Learned estimates of DFT results for materials that may not exist.

We ran ML-r2SCAN on Lu2Nb3N4 (I4/mmm) and found that its modulus of elasticity is 330 GPa.

We ran ML-PBEsol on Mg3Ta3Te2C2O11 (P21/m) and found that its modulus of elasticity is 123 GPa.

When barium silver hafnium fluoride (BaAg2HfF8) (Pmmm) is calculated with ML-r2SCAN, the modulus of elasticity is 53 GPa.

We ran ML-r2SCAN on Ti2NiIr2GaAl2 (P-4m2) and found that its modulus of elasticity is 177 GPa.

We ran ML-r2SCAN on Ca3RhTi2O9 (P-3m1) and found that its modulus of elasticity is 247 GPa.

When Rb2RaSnTe4Se (R-3) is calculated with ML-r2SCAN+rVV10, the modulus of elasticity is 23 GPa.

When Lu7O4(PO4)4 (P-1) is calculated with ML-r2SCAN, the modulus of elasticity is 162 GPa.

When InRh5Ga2 (I4/mmm) is calculated with ML-r2SCAN, the modulus of elasticity is 220 GPa.

We ran ML-r2SCAN on lanthanum silver sulfide (LaAgS) (Fm-3m) and found that its modulus of elasticity is 55 GPa.

When Y3P2S (Immm) is calculated with ML-r2SCAN+rVV10, the modulus of elasticity is 163 GPa.

When scandium copper selenide (Sc2CuSe) (C2/m) is calculated with ML-r2SCAN, the modulus of elasticity is 105 GPa.

We ran ML-r2SCAN on Li3ScTi4Co2Ni3Ge5 (C2) and found that its modulus of elasticity is 231 GPa.

When Pb2P2Te6 (P21/c) is calculated with ML-r2SCAN+rVV10, the modulus of elasticity is 31 GPa.

When Sc3Ta2Ti4AgPt2 (P4mm) is calculated with ML-r2SCAN, the modulus of elasticity is 136 GPa.

When Ca7TeBr12 (R-3) is calculated with ML-r2SCAN+rVV10, the modulus of elasticity is 28 GPa.

We ran ML-r2SCAN on manganese rhodium arsenide (MnRhAs2) (P2_1/m) and found that its modulus of elasticity is 130 GPa.